Machine-learning estimates for real and hypothetical materials (not calculations).

According to ML-DFT (r2SCAN), YInCu7Si (No. 221) has a ħω_p (intraband, unscreened) of 5.24 eV.